Machine-learning estimates, not calculations

At the estimated r2SCAN+rVV10 level, Pm-3n V3Sn(100) on P63mc MgTe(11-20) (remark: this method failed a lab check: work of separation) shows a work of separation of 1.37 J/m². According to estimated r2SCAN+rVV10, MgAl₂O₄(100) [Fd-3m] covered by Mg₂NF(001) [I4₁/amd] has a work of separation of 1.6 J/m². At the estimated r2SCAN+rVV10 level, ZnGeP₂(100) [I-42d] covered by Pd₂B(101) [Pnnm] (remark: this method failed a lab check: work of separation) shows a work of separation of 2.13 J/m². According to estimated r2SCAN+rVV10, CdAs₂O₆(10-10) [P-31m] covered by NiSi(001) [Pnma] (remark: this method failed a lab check: work of separation) has a work of separation of 3.58 J/m². At the estimated r2SCAN+rVV10 level, P2/c MgWO4(010) on I41/amd CaCrO4(101) shows a work of separation of 0.66 J/m². At the estimated r2SCAN+rVV10 level, Al(100) [Fm-3m] covered by TaAs(103) [I4₁md] shows a work of separation of 1.7 J/m². At the estimated r2SCAN+rVV10 level, Si₂N₂O(110) [Cmc2₁] covered by InBO₃(10-11) [R-3c] shows a work of separation of 1.99 J/m². According to estimated r2SCAN+rVV10, P6/mmm VB2(10-12) on P-6m2 NbN(10-12) has a work of separation of 6.61 J/m². At the estimated r2SCAN+rVV10 level, I-42d CuAlTe2(001) on F-43m AlSb(100) shows a work of separation of 1.89 J/m². According to estimated r2SCAN+rVV10, ErMg(100) [Pm-3m] covered by Ti₅Al₂C₃(0001) [R-3m] has a work of separation of 2.97 J/m². According to estimated r2SCAN+rVV10, CaS(100) [Fm-3m] covered by YGe(001) [Cmcm] (remark: this method failed a lab check: work of separation) has a work of separation of 0.92 J/m². At the estimated r2SCAN+rVV10 level, MgF₂(100) [P4₂/mnm] covered by ZrMo₂(110) [Fd-3m] (remark: this method failed a lab check: work of separation) shows a work of separation of 1.05 J/m². At the estimated r2SCAN+rVV10 level, Ta(110) on ZrSi(111) (FeB structure) (remark: this method has passed no lab check, and failed one on pairs that react) shows a work of separation of 4.03 J/m². According to estimated r2SCAN+rVV10, P63/mmc Pt2B(10-10) on I4/mmm Y2BiO2(001) has a work of separation of 3.41 J/m². According to estimated r2SCAN+rVV10, TiO(001) [C2/m] covered by La₂BiO₂(103) [I4/mmm] has a work of separation of 1.93 J/m². At the estimated r2SCAN+rVV10 level, InGaO₃(11-20) [P6₃/mmc] covered by Ag₂F(10-10) [P-3m1] (remark: this method failed a lab check: work of separation) shows a work of separation of 1.35 J/m². At the estimated r2SCAN+rVV10 level, CsGeI₃(11-20) [R3m] covered by InP(110) [F-43m] shows a work of separation of 0.33 J/m². According to estimated r2SCAN+rVV10, Pm-3m LaZn(110) on C2/m SrBi2O4(100) (remark: this method failed a lab check: work of separation) has a work of separation of 1.41 J/m². According to estimated r2SCAN+rVV10, Li₃As(0001) [P6₃/mmc] covered by LaZn(100) [Pm-3m] (remark: this method failed a lab check: work of separation) has a work of separation of 1.09 J/m². According to estimated r2SCAN+rVV10, ZnWO₄(110) [P2/c] covered by V₂AlC(10-10) [P6₃/mmc] (remark: this method failed a lab check: work of separation) has a work of separation of 2.06 J/m². According to estimated r2SCAN+rVV10, Pmmn Ag3Sn(001) on I41/amd LuPO4(110) (remark: this method failed a lab check: work of separation) has a work of separation of 0.43 J/m². According to estimated r2SCAN+rVV10, YPt₂(110) [Fd-3m] covered by HoTl(110) [Pm-3m] has a work of separation of 3.12 J/m². At the estimated r2SCAN+rVV10 level, CdP₂(100) [Pna2₁] covered by TiIr₃(110) [Pm-3m] (remark: this method failed a lab check: work of separation) shows a work of separation of 2.79 J/m². According to estimated r2SCAN+rVV10, AuSn₄(001) [Ccce] covered by SrAg₅(10-10) [P6/mmm] has a work of separation of 1.44 J/m². At the estimated r2SCAN+rVV10 level, K₂O(111) [Fm-3m] covered by TbMg(111) [Pm-3m] (remark: this method failed a lab check: work of separation) shows a work of separation of 0.96 J/m². According to estimated r2SCAN+rVV10, Nb₄O₅(201) [P4₂/nmc] covered by MoP(0001) [P-6m2] has a work of separation of 3.95 J/m². According to estimated r2SCAN+rVV10, LaAlO₃(01-12) [R-3c] covered by Tc(10-10) [P6₃/mmc] (remark: this method failed a lab check: work of separation) has a work of separation of 1.57 J/m². At the estimated r2SCAN+rVV10 level, TaB₂(0001) [P6/mmm] covered by TaB(111) [Cmcm] shows a work of separation of 5.53 J/m². According to estimated r2SCAN+rVV10, AlF₃(10-11) [R-3c] covered by Ir(111) [Fm-3m] (remark: this method failed a lab check: work of separation) has a work of separation of 0.57 J/m². At the estimated r2SCAN+rVV10 level, SrS₂(112) [I4/mcm] covered by Ti₂C(100) [Fd-3m] (remark: this method failed a lab check: work of separation) shows a work of separation of 2.74 J/m². At the estimated r2SCAN+rVV10 level, BaNb₄O₆(001) [P4/mmm] covered by NdSe(100) [Fm-3m] shows a work of separation of 2.08 J/m². According to estimated r2SCAN+rVV10, LiZn(111) [Fd-3m] covered by Ir(110) [Fm-3m] has a work of separation of 3.92 J/m².